Calculated results with some random noise added

Q: What does approximate HSE06 give for a complex of platinum at a silicon site and a zinc atom occupying a silicon site in silicon (remark: at or just beyond a band edge in HSE06)?
A: The E(-1/-2) − E_VBM is 0.94 eV.

Q: What does approximate HSE06 give for a vacancy on the N sublattice with the Ge_Al substitutional defect as its nearest neighbour in 2H-AlN (remark: a lower state of Ge_Al–v_N(-3) may be missing)?
A: The -2/-3 thermodynamic level (from VBM) is 5.17 eV.

Q: What does approximate HSE06 give for the Nb_Hf-Sc_Hf complex in monoclinic HfO2?
A: The transition level for +1/0 relative to the VBM is 1.01 eV.

Q: What does approximate HSE06 give for Ge on La's site next to a vacancy of O in hexagonal La2O3?
A: The ε(+1/-1) referenced to the valence band edge is 4.4 eV.

Task: estimate the approximate HSE06 result for a complex of Mg substituting for Hf and Sc substituting for Hf in Hf0.5Zr0.5O2 in hafnia's polar orthorhombic form, with Hf and Zr in alternate (001) planes (remark: the host may rearrange around Mg_Hf–Sc_Hf(+2); the host may rearrange around Mg_Hf–Sc_Hf(+1)).
Answer: (+2/+1) level measured from the valence band maximum 0.7 eV

Q: What does approximate HSE06 give for a complex of lithium replacing a gallium atom and silicon at a gallium site in wurtzite GaN (P63mc)?
A: The thermodynamic +1/0 level above the valence band is 0.39 eV.

Task: estimate the approximate HSE06 result for the S-on-C substitution next to Mg occupying one C site in diamond.
Answer: energy of the 0/-2 transition above the valence band top 5.69 eV

Task: estimate the approximate HSE06 result for sulfur at an arsenic site paired with interstitial hydrogen in zinc-blende GaAs (F-43m).
Answer: +2/0 level, VBM-referenced 0.39 eV

Q: What does approximate HSE06 give for the Ga_Al-Ti_Al pair in corundum (Al2O3)?
A: The thermodynamic 0/-1 level above the valence band is 5.99 eV.

Task: estimate the approximate HSE06 result for a complex of the N-on-O substitution and N at a site normally held by O at nearest-neighbour separation in bixbyite Sc2O3 (remark: the host may rearrange around N_O–N_O(+4)).
Answer: E(+4/+3) − E_VBM 0.81 eV

Task: estimate the approximate HSE06 result for the O monovacancy and one H atom in an interstitial position side by side in bixbyite Y2O3.
Answer: ε(-1/-2) referenced to the valence band edge 5.6 eV

Q: What does approximate HSE06 give for the Si vacancy beside a V_Si vacancy in zinc-blende SiGe (F-43m) (an ordered alloy) (remark: v_Si–v_Si(0) can rearrange into a lower defect; v_Si–v_Si(-2) can rearrange into a lower defect; v_Si–v_Si can rearrange into a lower defect)?
A: The transition level for 0/-2 relative to the VBM is 0.85 eV.

Q: What does approximate HSE06 give for a H interstitial beside O replacing a Se atom in 2H-WSe2 (P63/mmc)?
A: The +1/0 thermodynamic level (from VBM) is 0.9 eV.

Task: estimate the approximate HSE06 result for a complex of Cd replacing an In atom and substitutional Cd on the In sublattice in zinc-blende InP.
Answer: E(-1/-2) − E_VBM 0.4 eV

Q: What does approximate HSE06 give for a P_Si substitution in zircon-type HfSiO4 (remark: some electrons of P_Si(-3) may be the host's own)?
A: The E(-1/-3) − E_VBM is 6.66 eV.

Q: What does approximate HSE06 give for S on O's site next to Zr on Si's site in alpha-quartz SiO2 (remark: the host may rearrange around S_O–Zr_Si(+2))?
A: The +2/+1 level, VBM-referenced is 1.8 eV.

Q: What does approximate HSE06 give for the Mg_B-N_B complex in h-BN (P63/mmc) (remark: Mg_B–N_B(-2) has rearranged away from the named sites; some electrons of Mg_B–N_B(-2) may be the host's own; the host may rearrange around Mg_B–N_B(-2))?
A: The -1/-2 thermodynamic level (from VBM) is 5.24 eV.